These calculated values have been blurred a little, so none is exact

Q: What does approximate HSE06 give for a Ti_Al substitution beside Ca substituting for Al in α-Al2O3?
A: The fixed-charge binding energy for Ca_Al(+1) + Ti_Al(+1) → Ca_Al–Ti_Al(+2) is 0.28 eV.